Calculated results with some random noise added

| Crystal | System | Method | Remark | E(2-/3-) - E<sub>VBM</sub> [eV] |
|---|---|---|---|---|
| α-alumina | fluorine-for-oxygen substitution neighboring a hafnium-for-aluminum substitution (FO–HfAl) | approximate HSE06 | some electrons of F_O–Hf_Al(-3) may be the host's own | 7.81 |